The ML-estimated band gap of Bi12.74Ru0.26S17Br3 [P6_3] has a value of 1.04 eV.